# Surrogate-model predictions for materials that may not exist (not calculations)

Within ML-r2SCAN+rVV10 with HSE06 band edges, a film of Fm-3m Cu(110) on P-3m1 Er2O2Se(0001) (remark: this method failed a lab check; 4f levels left out) is found to have an electron barrier of 1.43 eV.